According to ML-r²SCAN, Sc/Te site exchange in Sc3Te4 (space group I-43m) (charge: 0) has a formation energy of a pair of neighbouring anti-site defects of 5.7 eV. According to ML-r²SCAN, Li2CaI4 (space group C2/m) has an optical dielectric constant calculated with r2SCAN of 3.4.